Properties predicted by machine learning (not simulated directly)

At the ML-r2SCAN+rVV10 level, orthorhombic Ge2Te2S (Fdd2, No. 43) (remark: without LO-TO splitting) shows a maximum zone-center phonon frequency (no LO-TO splitting) of 355 cm^-1. According to ML-r2SCAN meta-GGA, monoclinic ordered Mg0.5Zn0.5NiIrO4 (P2, No. 3) (remark: without LO-TO splitting) has a maximum zone-center phonon frequency (no LO-TO splitting) of 667 cm^-1. According to ML-r2SCAN+rVV10, cubic GdIn3GaP9 (I-43d, No. 220) (remark: without LO-TO splitting) has a maximum zone-center phonon frequency (no LO-TO splitting) of 434 cm^-1. According to ML-r2SCAN meta-GGA, rhombohedral TaB2 (R-3m, No. 166) (remark: without LO-TO splitting) has a maximum zone-center phonon frequency (no LO-TO splitting) of 831 cm^-1.